Task: estimate the ML-DFT (r2SCAN) result for Sr2Al (No. 12).
Answer: shear elastic modulus 11.4 GPa

Q: What does ML-RPBE give for the Al2In3PdRh4 (109) surface (No. 139)?
A: The CO adsorption energy (RPBE) is -1.53 eV.

Task: estimate the ML-r²SCAN+D4 result for the CaMoS4 (20-1) surface (No. 12).
Answer: γ_surf 0.16 J/m^2

Q: What does ML-DFT (r2SCAN) give for a dilute As impurity in V (No. 229)?
A: The heat of solution with respect to the pure elemental solute is -1.66 eV.

Task: estimate the ML-DFT (r2SCAN) result for the (110) surface of Tm3AlO6 (Cmc21) (from the bulk band edges) (remark: 4f levels left out).
Answer: ionization potential 5.62 eV

Q: What does ML-r²SCAN+rVV10 give for the KCuPtS3 (10-12) surface (No. 193)?
A: The ionization potential is 4.53 eV.

Q: What does ML-r²SCAN+rVV10 give for glassy Te0.42Ga0.41S0.17 (remark: a learned potential made the glass)?
A: The volumetric mass density is 4.93 g/cc.

Task: estimate the ML-hybrid DFT (HSE06) result for CuCrZrS4 (No. 8).
Answer: predicted energy band gap 1.27 eV

Task: estimate the ML-r²SCAN+rVV10 result for 1L BiOBr on an Au (100) electrode.
Answer: ideal work of separation (unrelaxed) 0.41 J/m^2

Task: estimate the ML-DFT (r2SCAN) result for MgPt5Zn2 (No. 139).
Answer: plasma frequency 4.65 eV

Task: estimate the ML-r²SCAN with HSE06's shift result for glassy Hf0.72B0.21La0.07O1.86 (remark: a learned potential made the glass; this method failed a lab check).
Answer: predicted E_g (Tauc) 5.63 eV

Q: What does ML-DFT (r2SCAN) give for ZnGa2Se4 (No. 82)?
A: The isotope-pure κ_ph at T = 300 K, averaged over directions (BTE, r2SCAN) is 8.8 W m⁻¹ K⁻¹.

Task: estimate the ML-r²SCAN+rVV10 result for Na2Li2TiSe4 (No. 121).
Answer: average electron effective mass 2.63 m0

Q: What does ML-DFT (r2SCAN) give for Ra3PbLa2O9 (C2/m)?
A: The predicted energy band gap is 1.65 eV.

Task: estimate the ML-DFT (r2SCAN) result for La3MnZnC8 (No. 186).
Answer: shear elastic modulus 50 GPa

Q: What does ML-DFT (r2SCAN) give for In2SiB4Pt8 (Pnma)?
A: The plasma frequency is 3.21 eV.

Q: What does ML-r²SCAN with HSE06 band edges give for PtZn/AlP (001) (remark: this method failed a lab check)?
A: The barrier height Φ_Bn is 0.77 eV.

Q: What does ML-DFT (r2SCAN) give for Sc10Fe10Co6Si3C8 (No. 8)?
A: The E_f is -0.34 eV per atom.

Q: What does ML-r²SCAN+rVV10 give for a Pb (001) coating on Si-terminated La2SiO5 (010) (X1 oxyorthosilicate structure) (remark: this method failed a lab check)?
A: The work of interfacial separation per unit area is 0.41 J/m^2.

Task: estimate the ML-DFT (r2SCAN) result for a dilute Ir solute in Ag (Fm-3m).
Answer: heat of solution with respect to the pure elemental solute 1.64 eV

Task: estimate the ML model of a dielectric-dependent hybrid + spin-orbit coupling result for the β-Al1.5In0.25Ga0.25O3/β-Al0.75In0.25GaO3 heterojunction on a (001) β-Ga2O3 substrate (remark: this method failed a lab check).
Answer: valence band discontinuity ΔE_v (positive if higher in β-Al1.5In0.25Ga0.25O3) -0.26 eV

Task: estimate the ML-DFT (r2SCAN) result for the Mg6RhIr (100) surface (No. 25).
Answer: workfunction 3.80 eV

Q: What does ML-r²SCAN with HSE06 band edges give for substitutional As in Ge (No. 194) (in the growth that favours it most) (remark: further charges may be stable)?
A: The energy of defect formation with the Fermi level at the gap centre is 0.58 eV.

Task: estimate the ML-DFT (r2SCAN) result for glassy silicon scandium oxynitride (Si0.55Sc0.45O0.546N0.819) (remark: a learned potential made the glass).
Answer: DC dielectric constant 13.9